## monolayer HfSe2 on HfSiS
ML-r2SCAN+rVV10 results
unrelaxed work of adhesion: 0.27 J/m²

## monoclinic Rb2RuO3 (100) surface (No. 11), from the bulk band edges
ML-r2SCAN meta-GGA results
IP: 2.33 eV

## Sc2C (0001)/BAs (110)
ML-r2SCAN+rVV10 results
remark: this method failed a lab check
work of interfacial separation: 2.95 J/m²

## Pd3Cu2In (Cmmm)
ML-r2SCAN meta-GGA results
estimated electronic band gap: 0.00 eV

## NiTc electrode on ZrO2
ML-r2SCAN meta-GGA results
remark: a learned potential made the glass; this method failed a lab check
WF_eff: 4.33 eV

## cubic Ca3La2YBi7 (No. 220)
ML-r2SCAN+rVV10 results
formation energy from the elements: -0.96 eV atom⁻¹

## Mn on amorphous HfO2
ML-r2SCAN meta-GGA results
remark: a learned potential made the glass
unrelaxed W_sep: 2.91 J/m²

## rhombohedral Ca3Si6Ni4WO22 (0001) surface (No. 148), from the bulk band edges
ML-HSE06 hybrid DFT results
IP: 6.40 eV

## melt-quenched amorphous Si-Al-Ti-O (cation ratio Si:Al:Ti = 88:8:4)
an ML model of a learned potential results
density: 2.19 g/cm^3

## a-SiO2/a-HfO2 (oxide layer: 50% Dy + 50% Te)
ML-r2SCAN meta-GGA results
remark: a learned potential made the glass; this method failed a lab check; the HfO2 is largely crystalline
ΔVt: -0.483 V

## orthorhombic sodium digermanate (No. 46)
ML-HSE06 hybrid DFT results
high-frequency relative permittivity: 3.02

## SrSnO3/SrZrO3 heterojunction, coherently strained to (001)-oriented CaZr0.5Ge0.5O3
an ML model of a dielectric-dependent hybrid with spin–orbit coupling results
remark: this method failed a lab check
conduction band discontinuity ΔEc (positive if higher in the second layer): 1.47 eV

## BaMgPaCrSe6 (C2/m), Ba migration by the interstitial mechanism, charge: 2, path: the easiest
ML-HSE06 on a learned potential's paths results
diffusion barrier: 0.95 eV

## monoclinic Li2VNbO6 (No. 10)
ML-HSE06 hybrid DFT results
high-frequency relative permittivity: 4.24

## ScSiO2N (P-4)
ML-r2SCAN meta-GGA results
high-frequency relative permittivity: 4.24

## NaBr (100)/IrP3 (100) stack
ML-r2SCAN+rVV10 with HSE06 band edges results
valence band discontinuity ΔEv (positive if higher in the film): -2.34 eV

## Sr2HoNbO6 (P21/c), (10-1) surface, from the bulk band edges
ML-r2SCAN meta-GGA results
remark: 4f levels left out
IP: 6.23 eV

## CaO (100)/Ba3V2O8 (01-12) stack
ML-r2SCAN+rVV10 with HSE06 band edges results
valence band discontinuity ΔEv (positive if higher in the film): 1.81 eV

## SrTeO3·H2O (P21/c), (110) surface
ML-r2SCAN+rVV10 results
specific surface energy: 0.46 J/m²

## monolayer ZrSe2/Ni (111)
ML-r2SCAN+rVV10 with HSE06 band edges results
remark: this method failed a lab check
n-type Schottky barrier: 0.30 eV

## orthorhombic GaInP2 (010) surface (No. 26)
ML-r2SCAN meta-GGA results
IP: 5.34 eV

## cubic Co10GaB3 (No. 225)
ML-r2SCAN meta-GGA results
shear modulus of elasticity: 82 GPa

## PdCoO2 (01-15)/Ti (10-11)
ML-r2SCAN+rVV10 results
remark: this method failed a lab check
work of interfacial separation: 5.61 J/m²

## tetragonal ScHfCRu (No. 139)
ML-r2SCAN meta-GGA results
unscreened plasma frequency: 4.60 eV